Output of a DFT surrogate for known or invented materials (not simulated directly):

Calculations on As2O8SrZr (I-4m2, no. 119) (for T = 300 K) with ML-DFT (r2SCAN) yield an anharmonic linewidth/frequency (heat-capacity-weighted, %) of 1.81.

With ML-r²SCAN+rVV10, we obtain for Ir5La2Sn10Sr3 (Cmcm, no. 63) a DOS at EF of 0.418 per eV per atom.